Values estimated by a neural network for real and hypothetical materials.

[ML-r²SCAN] orthorhombic CaMg7Ta4In4N16 (Fmm2, no. 42): maximum longitudinal piezoelectric stress coefficient = 1.4 C m⁻²
[ML-r2SCAN+U and HSE06] trigonal Cd4Sb3AsO14 (P3_121, no. 152): maximum longitudinal piezoelectric stress coefficient = 0.4 C m⁻²
[ML-r2SCAN and HSE06] trigonal Y6FeGe2S14 (P3, no. 143): maximum longitudinal piezoelectric stress coefficient = 2.1 C m⁻²
[ML-r²SCAN] tetragonal LiMg4Si4N8F (P4nc, no. 104): maximum longitudinal piezoelectric stress coefficient = 0.6 C m⁻²